Estimates from a network trained on simulations for possibly hypothetical materials.

Mn5Si3-type Y5Si3(10-10)/zircon-type ZrSiO4(100) junction by ML-r2SCAN+rVV10 => dipole-induced potential shift at the interface -0.84 eV
R-3m SrSn2As2(0001) on Pnma InSbS3(001) by ML-r2SCAN+rVV10 => dipole-induced potential shift at the interface -0.43 eV